Estimates for ideal, clean interfaces

Q: What does ML-predicted r²SCAN+rVV10 give for Pm-3m VRh3(110) on P4/mbm Mo3B2(100)?
A: The work of separation is 5.55 J/m².

Task: estimate the ML-predicted r²SCAN+rVV10 result for hexagonal HfB<sub>2</sub> (10-11)/body-centered tetragonal In (101).
Answer: work of separation 1.95 J/m²